| Crystal | Symmetry | Case | Theory | Remark | Result |
|---|---|---|---|---|---|
| HfGe₆H₁₄PbO₉ | C2/c | - | ML-r2SCAN+rVV10 | - | shear modulus 10.3 GPa |
| K₈LiMn₆Al₃Te₁₃ | P3m1 | - | ML-r2SCAN+rVV10 | - | bulk modulus 25.0 GPa |
| Li₄Pb₃Ni₃Nb₂O₁₆ | C2/m | - | ML-r2SCAN+U | - | hole mass 3.4 m_e |
| Rh₄RuAg₃ | P4/mmm | - | ML-r2SCAN meta-GGA | - | shear modulus 71 GPa |
| LiMnHN₂ | Ibam | - | ML-r2SCAN meta-GGA | - | formation energy -0.44 eV/atom |
| Fm3̄m CsH (100) with a F4̄3m InP (110) overlayer | - | - | ML-r2SCAN+rVV10 with HSE06 band edges | - | valence offset (film less substrate) 0.60 eV |
| ScGaO₃ | Pnma | - | ML-r2SCAN+U and HSE06 | - | static dielectric constant 24.4 |
| NiW₄S₈ | P6̄ | - | ML-r2SCAN+rVV10 | - | shear modulus 50 GPa |
| TlBa₂SbS | P6₃/mmc | neutral S vacancy, under sulfur-rich conditions | ML-r2SCAN+rVV10 | - | formation energy 4.98 eV |
| amorphous Si₀.₅₇W₀.₂₄Te₀.₁₉Ox | - | - | ML-r2SCAN meta-GGA | a learned potential made the glass | static dielectric constant 7.29 |
| β-Al₀.₂₅In₀.₂₅Ga₁.₅O₃/β-AlGaO₃ heterojunction on a (010) β-Al₀.₂₅Ga₁.₇₅O₃ substrate | - | - | an ML model of a dielectric-dependent hybrid + spin-orbit coupling | this method failed a lab check | electron barrier from the first layer into the second 1.13 eV |
| In2Te2Se | Cc | - | ML-r2SCAN+rVV10 | - | electron effective mass 0.175 m_e |
| Co₂AlGe | Fm3̄m | (110) facet | ML-RPBE | - | adsorption energy of O by RPBE -0.27 eV |
| Sc₂SeS₆ | P321 | - | ML-r2SCAN meta-GGA | - | shear modulus 17.9 GPa |
| SiO₂–LaPd interface | - | - | ML-r2SCAN meta-GGA | a learned potential made the glass | unrelaxed work of separation 2.10 J/m² |
| Fd3̄m MgAl₂O₄ (110) deposited on Pnma CaSnO₃ (010), coincidence cell 4 | - | - | ML-r2SCAN+rVV10 | this method failed a lab check | work of separation 2.17 J/m² |
| C₉H₁₂N₄O₂S | C2/m | H vacancy, growth conditions giving the lowest defect formation energy | ML-r2SCAN with HSE06 band edges | further charges may be stable | formation energy with Fermi level in mid gap 1.55 eV |
| B3PdC2O9 | Imma | - | ML-r2SCAN meta-GGA | - | electronic permittivity by r2SCAN 3.29 |
| β-Al₀.₂₅In₀.₂₅Ga₁.₅O₃/β-In₀.₂₅Ga₁.₇₅O₃ heterojunction on a (010) β-Al₁.₂₅In₀.₂₅Ga₀.₅O₃ substrate | - | - | an ML model of a dielectric-dependent hybrid + spin-orbit coupling | this method failed a lab check | hole barrier from the first layer into the second 0.05 eV |
| InGaSb₂ channel with a Nd₀.₆Dy₀.₄O₀.₉₁N₀.₃₉ dielectric | - | - | ML-r2SCAN with hybrid band edges | a learned potential made the glass; this method failed a lab check; 4f levels left out | electron barrier 1.92 eV |
| Sr₂MgGeSe | P6₃/mmc | neutral Se vacancy, under selenium-rich conditions | ML-r2SCAN+rVV10 | - | formation energy 5.14 eV |
| K2RbVO4 | Pmmn | - | ML-HSE06 hybrid DFT | - | estimated band gap 5.53 eV |
| amorphous Ta₀.₇₄La₀.₁₄Hf₀.₁₂Ox | - | - | ML-r2SCAN+rVV10 | a learned potential made the glass | density 7.68 g/cm³ |
| KLaSn2Te2O12 | P312 | - | ML-r2SCAN meta-GGA | - | bulk modulus 79 GPa |
| Sc4FeOs3 | Pm-3m | - | ML-PBEsol + spin-orbit coupling | - | resistivity at 300 K 13.3 μΩ cm |
| Sm₆CrO₁₂ | R3̄ | - | ML-r2SCAN meta-GGA | - | formation energy -3.31 eV/atom |
| SbAsO₃ (2L) | - | - | ML-r2SCAN+rVV10 | this method failed a lab check | work of separation 0.358 J/m² |
| Cu7Ga | Fm-3m | - | ML-r2SCAN meta-GGA | - | bulk modulus 156 GPa |
| Rb₂Pd₃Se₄ | Fddd | As substituting for Se | ML-HSE06 hybrid DFT | further charges may be stable | transition level above valence band (+1/0) 0.13 eV |
| Fm3̄m TiC (100) deposited on Pnma Ca₂GeO₄ (010) | - | - | ML-r2SCAN+rVV10 | this method failed a lab check | work of separation 0.93 J/m² |
| P63/mmc Mo2GaC(0001) on Fm-3m SrO(100) | - | - | ML-r2SCAN+rVV10 with HSE06 band edges | this method failed a lab check | electron barrier 1.24 eV |
| Ti₂ZnC MAX phase | - | C vacancy diffusion, path: the easiest | ML-r2SCAN on a learned potential's paths | - | migration barrier 2.66 eV |